{"compound": "PdZnCuO4", "space_group": "Imma, no. 74", "method": "ML-r2SCAN", "ΔH_f [eV per atom]": -0.93}
{"compound": "U3PaRb4O12", "space_group": "Im-3m, no. 229", "method": "ML-r2SCAN+U", "ΔH_f [eV per atom]": -3.22}